Machine-learning estimates, not calculations

Calculations on Pt2Ge3(201) (Pnma)/Ta2Te3(20-1) (C2/m) with ML-estimated r2SCAN+rVV10 yield a W_sep of 0.71 J/m2.

Calculations on LaSF(001) (P4/nmm)/TiO2(100) (P42/mnm) with ML-estimated r2SCAN+rVV10 yield a W_sep of 0.35 J/m2.

With ML-estimated r2SCAN+rVV10, we obtain for MoSe2(0001) (P63/mmc)/PbS(100) (Fm-3m) a W_sep of 0.39 J/m2.

Calculations on Pmc21 InGaN2(100) [wurtzite (11-20)] on Pnma CaZrO3(010) with ML-estimated r2SCAN+rVV10 yield a W_sep of 2.55 J/m2.

Calculations on Al(111) on LaGaO3(120) (orthorhombic perovskite structure) with ML-estimated r2SCAN+rVV10 (remark: this method failed a lab check: a work of adhesion's change between two substrates) yield a W_sep of 1.24 J/m2.

With ML-estimated r2SCAN+rVV10, we obtain for I-42d CuInTe2(110) on R-3 ZnSnF6(01-12) a W_sep of 0.29 J/m2.

With ML-estimated r2SCAN+rVV10, we obtain for Sn(110) (I41/amd)/Co2FeGa(100) (Fm-3m) a W_sep of 2.85 J/m2.

Calculations on MgTe(11-20) (P63mc)/CaCN2(01-12) (R-3m) with ML-estimated r2SCAN+rVV10 yield a W_sep of 0.49 J/m2.

With ML-estimated r2SCAN+rVV10, we obtain for ZnAs2(100) (P21/c)/Ga2AsP(001) (P-4m2) [zincblende (100)] a W_sep of 1.03 J/m2.

With ML-estimated r2SCAN+rVV10, we obtain for V8N(100) (P42/mnm)/HfO2(111) (Fm-3m) (remark: this method failed a lab check: work of separation) a W_sep of 2.38 J/m2.

With ML-estimated r2SCAN+rVV10, we obtain for the Ti(0001)–V-terminated VB2(0001) interface (remark: this method has passed no lab check, and failed one on pairs that react) a W_sep of 5.02 J/m2.

With ML-estimated r2SCAN+rVV10, we obtain for Pnma Ir2Si(001) on R-3 TiNb3O6(10-11) (remark: this method failed a lab check: work of separation) a W_sep of 1.58 J/m2.

With ML-estimated r2SCAN+rVV10, we obtain for P-3m1 Ag2F(01-11) on Fm-3m Na2S(110) (remark: this method failed a lab check: work of separation) a W_sep of 1.23 J/m2.

Calculations on Fdd2 Y3Ge5(010) on C2/m Sr2Ru3O10(100) with ML-estimated r2SCAN+rVV10 yield a W_sep of 3.1 J/m2.

With ML-estimated r2SCAN+rVV10, we obtain for InBi(001) (P4/nmm)/Al(111) (Fm-3m) a W_sep of 0.72 J/m2.

Calculations on the Sn(100)–TiAl-terminated Ti3AlC(001) interface with ML-estimated r2SCAN+rVV10 (remark: this method has passed no lab check, and failed one on pairs that react) yield a W_sep of 2.12 J/m2.

Calculations on HfN(100) (Fm-3m)/BaNbO3(100) (Pm-3m) with ML-estimated r2SCAN+rVV10 yield a W_sep of 1.81 J/m2.

Calculations on Ir2P(100) (Fm-3m)/CsAu(100) (Pm-3m) with ML-estimated r2SCAN+rVV10 (remark: this method failed a lab check: work of separation) yield a W_sep of 1.55 J/m2.

With ML-estimated r2SCAN+rVV10, we obtain for Pt2Si(101) (I4/mmm)/Rb2O(111) (Fm-3m) (remark: this method failed a lab check: work of separation) a W_sep of 0.74 J/m2.

Calculations on La2Si2O7(001) (P21/c)/Cu2ZnGeSe4(001) (I-42m) with ML-estimated r2SCAN+rVV10 yield a W_sep of 0.69 J/m2.

With ML-estimated r2SCAN+rVV10, we obtain for MgF2(101) (P42/mnm)/InPS4(100) (I-4) a W_sep of 0.22 J/m2.

Calculations on Pbcm TlF(100) on 4H SiC(11-20) with ML-estimated r2SCAN+rVV10 yield a W_sep of 0.62 J/m2.

Calculations on TlF(100) (Pbcm)/Ca2SiO4(010) (Pnma) with ML-estimated r2SCAN+rVV10 yield a W_sep of 0.72 J/m2.

Calculations on Pmmn Ag3Sn(001) on I41/amd ScPO4(110) with ML-estimated r2SCAN+rVV10 (remark: this method failed a lab check: work of separation) yield a W_sep of 0.38 J/m2.

With ML-estimated r2SCAN+rVV10, we obtain for the Pb(001)–MoB2(10−14) interface (remark: this method has passed no lab check, and failed one on pairs that react) a W_sep of 1.62 J/m2.

With ML-estimated r2SCAN+rVV10, we obtain for P63mc InN(11-20) on Pm-3m KMgF3(110) a W_sep of 0.87 J/m2.

Calculations on YNi2(110) (Fd-3m)/SiO2(100) (P41212) with ML-estimated r2SCAN+rVV10 (remark: this method failed a lab check: work of separation) yield a W_sep of 3.9 J/m2.

With ML-estimated r2SCAN+rVV10, we obtain for Ho(10-10) (P63/mmc)/La3TaO7(100) (Cmcm) (remark: this method failed a lab check: work of separation) a W_sep of 1.87 J/m2.

With ML-estimated r2SCAN+rVV10, we obtain for P6/mmm YSi2(10-10) on I4/mmm Cs2HgO2(001) (remark: this method failed a lab check: work of separation) a W_sep of 0.36 J/m2.

With ML-estimated r2SCAN+rVV10, we obtain for LaZn(110) (Pm-3m)/Nb3Pt(110) (Pm-3n) a W_sep of 3.42 J/m2.

With ML-estimated r2SCAN+rVV10, we obtain for Pm-3m ScPt3(100) on R-3m B6O(0001) (remark: this method failed a lab check: work of separation) a W_sep of 3.9 J/m2.

With ML-estimated r2SCAN+rVV10, we obtain for Co(110) (Fm-3m)/MgS(100) (Fm-3m) (remark: this method failed a lab check: work of separation) a W_sep of 1.6 J/m2.